Task: estimate the ML model of a learned potential result for glassy Al–Si–O–N (20.4 at.% Al, 19.6 at.% Si, 40.8 at.% O and 19.2 at.% N).
Answer: density 2.79 g/cm³

Task: estimate the ML-HSE06+SOC result for the Al0.125Ga0.875N/In0.375Al0.625N heterojunction, strained to GaN (0001) (remark: this method failed a lab check).
Answer: hole barrier from the first layer into the second -0.17 eV

Task: estimate the ML-r²SCAN with HSE06's shift result for glassy AsSeS (atomic ratio As:Se:S = 10:32:58) (remark: a learned potential made the glass; this method failed a lab check).
Answer: predicted Tauc gap 1.92 eV

Q: What does ML-r²SCAN+rVV10 give for K2YBiS4 (P2/m)?
A: The mean electron mass is 0.47 electron masses.

Task: estimate the ML model of a learned potential result for amorphous Y46Al31Si15Ta8 oxide.
Answer: density 4.51 g/cm³

Q: What does ML-r2SCAN give for a dilute Si solute in Sn (Fd-3m)?
A: The heat of solution from its element is 0.75 eV.

Q: What does ML-r2SCAN give for Sr2WO5 (Cmc2_1, orthorhombic)?
A: The static permittivity is 11.8.

Task: estimate the ML-r2SCAN result for Cs2RuTe3O12 (R-3m, rhombohedral).
Answer: mean electron mass 4.6 electron masses

Q: What does ML-r²SCAN+rVV10 give for the (100) face of orthorhombic Ca2Sn?
A: The surface energy is 0.78 J/m².

Task: estimate the ML-r²SCAN+rVV10 result for amorphous Sb43As15Hf42 (remark: a learned potential made the glass).
Answer: density 9.62 g/cm³

Task: estimate the ML-r2SCAN result for the (001) face of Ca3Y3Si3SnAu4 (P-42_1m, tetragonal).
Answer: surface energy 0.93 J/m²

Q: What does ML-r²SCAN+D3 give for glassy SeS (atomic ratio Se:S = 69:31) (remark: a learned potential made the glass)?
A: The predicted gap without tail states is 1.85 eV.

Q: What does ML-r²SCAN+U and HSE06 give for CaTl14Cd7Co9F48 (Pm, monoclinic)?
A: The electronic permittivity is 2.93.

Task: estimate the ML-r²SCAN+rVV10 result for glassy Lu–Sr–B–Ga–O (23.4 at.% Lu, 12.3 at.% Sr, 4.2 at.% B, 2.5 at.% Ga and 57.5 at.% O) (remark: a learned potential made the glass).
Answer: Young's modulus 85 GPa

Q: What does ML-r2SCAN give for CaTaGaSnSb2O12 (P-31c, trigonal)?
A: The shear modulus is 56 GPa.

Task: estimate the ML-r²SCAN+rVV10 result for Ni(111) on Ta2C(01−11) (anti-CdI2 structure) (remark: this method failed a lab check).
Answer: work of separation 4.34 J/m²

Q: What does ML-HSE06 give for glassy La–Si–Y–O–N (19.6 at.% La, 17.5 at.% Si, 3.7 at.% Y, 37.9 at.% O and 21.3 at.% N) (remark: a learned potential made the glass)?
A: The predicted gap with tail states is 3.95 eV.

Q: What does ML-r²SCAN+rVV10 with HSE06 band edges give for Rh(111) (Fm-3m) on a NdSe2(100) (P2_1/c) substrate (remark: this method failed a lab check; 4f levels left out)?
A: The electron barrier is -0.12 eV.

Q: What does ML-r²SCAN+rVV10 with HSE06 band edges give for monolayer WSi2N4 on Nb2CS2 (remark: this method failed a lab check)?
A: The electron barrier is 2.37 eV.

Q: What does ML-r2SCAN give for Sr8La7YZn24 (Cmcm, orthorhombic)?
A: The predicted band gap is 0.00 eV.

Task: estimate the ML-HSE06+SOC result for the Al0.0625Ga0.9375As0.4375Sb0.5625/In0.8125Al0.1875As0.8125Sb0.1875 heterojunction, strained to In0.215Ga0.785As (001) (remark: this method failed a lab check).
Answer: hole barrier from the first layer into the second 0.18 eV

Task: estimate the ML-HSE06 result for a vacancy on the F sublattice (v_{F}) in AgVF6 (R-3, rhombohedral) (remark: further charges may be stable).
Answer: transition level above valence band (0/-1) 2.34 eV

Task: estimate the ML-r²SCAN+rVV10 result for the 1L-SnS2/Zn(0001) interface.
Answer: unrelaxed work of separation 0.52 J/m²

Task: estimate the ML-r2SCAN result for AgHgGaS3 (Cm).
Answer: shear modulus 17.7 GPa